Values estimated by a neural network for known or invented materials (not first-principles results)

With ML-r2SCAN, we obtain for the (100) Au1 Ge4 Na3 surface (No. 59) a r²SCAN adsorption energy of CH₃ of 0.87 eV.

With ML-RPBE, we obtain for the (001) surface of Sc5Bi4Te (I4/m) a RPBE-calculated hydrogen adsorption energy ΔE_H* of 0.66 eV.

With ML-BEEF-vdW, on RPBE's structures, we obtain for the (101) Ir5 S2 surface (No. 64) an adsorption energy ΔE_ads of OH calculated with the BEEF-vdW functional of 0.27 eV.

Calculations on the (110) surface of SrCaAu4 (Immm) with ML-BEEF-vdW, on RPBE's structures yield a H adsorption energy (BEEF-vdW) of 0.13 eV.

Calculations on the (100) surface of Fe4CoAl5 (P4/m) with an ML model of the study of adsorption in HSE06 (starting from r²SCAN's structures) yield a CO adsorption energy (HSE06) of -2.03 eV.

With ML-r2SCAN, we obtain for the (013) Ni6 Pt5 Rh1 surface (No. 71) a r²SCAN adsorption energy of NH₃ of -1.04 eV.

With ML-r2SCAN, we obtain for the (112) Al2 Fe1 Si4 W2 surface (No. 139) a sulfur adsorption energy calculated with the r²SCAN functional of -2.18 eV.

Calculations on the (101̄0) Hf3 In1 S2 surface (No. 194) with an ML model of the study of adsorption in HSE06+D4 (starting from r²SCAN's structures) yield a hydrogen adsorption energy E_ads at the HSE06-D4 level of -0.86 eV.

With ML-RPBE, we obtain for the (010) Au6 Mn1 Pt1 surface (No. 12) a ΔE_ads(COOH) at the RPBE level of -0.10 eV.

Calculations on the (112) Ga1 Ge2 Li3 surface (No. 63) with ML-RPBE yield a RPBE-calculated oxygen adsorption energy ΔE_O* of -0.77 eV.

Calculations on the (112̄0) Au1 Sn2 Zn1 surface (No. 160) with an ML model of the study of adsorption in HSE06 (starting from r²SCAN+rVV10's structures) yield an adsorption energy E_ads of S at the HSE06 level of -0.38 eV.

Calculations on the (110) Ac2 Mg1 Zn1 surface (No. 225) with ML-RPBE yield a RPBE-calculated hydrogen adsorption energy ΔE_H* of -0.49 eV.

With ML-r2SCAN, we obtain for the (201̄) C1 N3 Zr8 surface (No. 12) a fluorine adsorption energy calculated with the r²SCAN functional of -3.18 eV.

With ML-r2SCAN, we obtain for the (112) Nb2 O3 Sr1 surface (No. 139) a r²SCAN adsorption energy of OOH of 1.58 eV.

With an ML model of the study of adsorption in HSE06+D4 (starting from r²SCAN+rVV10's structures), we obtain for the (10-1) surface of TlAsS3 (P21) a sulfur adsorption energy E_ads at the HSE06-D4 level of 0.68 eV.

With ML-r2SCAN, we obtain for the (100) Mn1 Ta1 Ti3 surface (No. 12) a hydrogen adsorption energy calculated with the r²SCAN functional of -1.10 eV.

With ML-RPBE, we obtain for the (311) surface of bismuth phosphide (BiP) (No. 225) a RPBE-calculated nitrogen adsorption energy ΔE_N* of 1.19 eV.

Calculations on the (112̄0) Mg1 Mn1 N5 W3 surface (No. 160) with ML-RPBE yield a ΔE_ads(OH) at the RPBE level of -1.38 eV.

With an ML model of the study of adsorption in HSE06+D4 (starting from r²SCAN's structures), we obtain for the (010) As2 Cs2 Zr1 surface (No. 72) an energy of adsorption of CO from the D4-corrected HSE06 hybrid functional of -0.42 eV.

Calculations on the (100) Hg₃(SO₄)₂(OH)₂·H₂O surface (No. 15) with an ML model of the study of adsorption in HSE06 (starting from r²SCAN+rVV10's structures) yield a CO adsorption energy (HSE06) of -0.15 eV.

Calculations on the (310) Al2 C1 Hf3 surface (No. 213) with ML-RPBE yield a RPBE-calculated oxygen adsorption energy ΔE_O* of -2.96 eV.

With an ML model of the study of adsorption in HSE06 (starting from r²SCAN's structures), we obtain for the (021) Mg10 Sr1 Zn2 surface (No. 69) an adsorption energy E_ads of C at the HSE06 level of 3.01 eV.

Calculations on the (110) Ga3 Mg5 Pd10 Zn2 surface (No. 1) with an ML model of the study of adsorption in HSE06 (starting from r²SCAN's structures) yield a CO adsorption energy (HSE06) of -0.84 eV.

Calculations on the (001) C1 Fe3 Pt1 surface (No. 51) with ML-RPBE yield a RPBE-calculated hydrogen adsorption energy ΔE_H* of -0.33 eV.